Rough figures, taken from calculations and perturbed at random.

For reference, the approximate r2SCAN (Ansatz, relaxing) segregation energy per defect for a (112̄2) GB in Ru with S substituting for Ru at the site of large Voronoi volume is -1.35 eV.
The approximate DFT-HSE06 data give the binding energy (EF at midgap, positive = bound) for a F–Hf defect pair (F_O–Hf_Y) in bixbyite yttrium oxide as -0.43 eV.
For a GaSb₀.₇₅As₀.₂₅/Ga₀.₉₃₇₅In₀.₀₆₂₅Sb heterostructure grown on InAs(001), the conduction-band offset (second layer minus the first layer) expected from approximate HSE06 with spin–orbit coupling is 0.29 eV.
Approximate PBE0 predicts the acceptor ionization energy (0/−) for a Ga–Ti defect pair (Ga_Al–Ti_Al) in corundum (alumina) to be about 6.28 eV.
Here the barrier to long-range migration in three dimensions for vacancy-assisted diffusion of substitutional Ti on Ga sites in gallium arsenide (F4̄3m, zinc-blende, charge state -2) is given by approximate DFT-r2SCAN as about 1.76 eV.
For a ZnSe₀.₅₆₂₅S₀.₄₃₇₅/Cd₀.₆₂₅Zn₀.₃₇₅S heterostructure grown on ZnSe(001), the approximate HSE06 with spin–orbit coupling conduction-band offset (second layer minus the first layer) is about -0.72 eV.
Method: approximate r2SCAN+rVV10 with HSE06 band edges; property: conduction-band offset (top layer minus the bottom layer); structure: 1L-germanium monosulfide/1L-indium monoselenide; value: about 0.77 eV.
At the approximate DFT-r2SCAN level, the segregation energy at the most favorable site for Ge dissolved in Pd at 650 K is -1.0 eV.
Evaluating the segregation energy from bulk Si₀.₇₅Ge₀.₂₅ for carbon substituted for germanium or silicon at the interface of Si₀.₇₅Ge₀.₂₅ grown on Si(001) (1.69 × 10¹⁴ atoms per square centimeter) (remark: the alloy is an ordered stand-in) with approximate DFT-HSE06 gives about -0.08 eV.
Note that the approximate r2SCAN+rVV10 with HSE06 band edges valence-band offset (film minus the substrate) for the barium stannate (110) [Pm3̄m]/AlWO₄(201̄) [C2/m] interface is -0.38 eV.
